magnesium arsenide (MgAs4) (P41212), Se incorporated on the As sublattice by ML-r2SCAN with HSE06 band edges (remark: further charges may be stable) -> ε(+1/0) − Ev 1.09 eV
K-Ti-Cd compound KTiCd5 (P4/nmm), neutral Ti-site vacancy, at the Ti-rich extreme by ML-r2SCAN -> formation energy 1.10 eV
NaTaO3/KTaO3 on NdGaO3(001) by an ML model of a dielectric-dependent hybrid + spin-orbit coupling (remark: this method failed a lab check) -> ΔEv (NaTaO3 relative to KTaO3) -0.13 eV
Sc2Si2O7 (Fd-3m) by ML-r2SCAN -> static relative permittivity 21.3
cesium dysprosium magnesium selenide (CsDyMgSe3) (Cmcm), Sb incorporated on the Se sublattice by an ML model of the study of a defect (r2SCAN, against HSE06's band edges) (remark: further charges may be stable) -> ΔHf of the defect at EF = E_VBM + Eg/2 in its most favorable growth limit 1.13 eV
TiB2/Si (111) metal-semiconductor junction, with Sb segregation by ML-r2SCAN with HSE06 band edges (remark: this method failed a lab check) -> ΦBn 0.30 eV
melt-quenched amorphous Al0.41Mg0.34Ta0.16Si0.09O1.535 by ML-r2SCAN (remark: a learned potential made the glass) -> estimated electronic gap counting tail states 4.08 eV
SrGe4O9 (P-6c2), Sr migration by the vacancy mechanism, charge: 2, path: the easiest by ML-r2SCAN on a learned potential's paths -> diffusion energy barrier 1.67 eV
junction between BaHfxTi1−xO3 (x = 0.25) and SrSnxTi1−xO3 (x = 0.5), (001) orientation, at the in-plane lattice constant of SrZrO3 by an ML model of a dielectric-dependent hybrid + spin-orbit coupling (remark: this method failed a lab check) -> ΔEv (BaHf0.25Ti0.75O3 relative to SrSn0.5Ti0.5O3) 0.38 eV
Y5Zr4Sc4CdRh5 (I4/m) by ML-r2SCAN -> plasma frequency ωp 2.04 eV
Fm-3m BaS(100) on Cmc21 Sr2Nb2O7(010) by ML-r2SCAN+rVV10 with HSE06 band edges -> ΔEv (BaS relative to Sr2Nb2O7) 2.36 eV
calcium tin oxide (Ca2Sn3O8) (P63mc), H interstitial defect, at the defect's most favorable μ limit by ML-r2SCAN with HSE06 band edges (remark: further charges may be stable) -> defect formation energy at mid-gap -0.34 eV